Surrogate-model predictions

ML-r²SCAN+rVV10 gives a film of BiPO4(10-10) on Y2Ge2O7(100) an interface separation energy of 1.32 J m-2. ML-r²SCAN+rVV10 predicts that a film of ScAlO3(100) on cubic ZrO2(110) has an interface separation energy of 2.28 J m-2. ML-r²SCAN+rVV10 predicts that a film of RhTe(10-10) on Mg3NF3(100) (remark: this method failed a lab check: work of separation) has an interface separation energy of 0.33 J m-2. ML-r²SCAN+rVV10 gives a film of Ni3Si(111) on Bi2Te3(0001) (remark: this method failed a lab check: work of separation) an interface separation energy of 1.29 J m-2.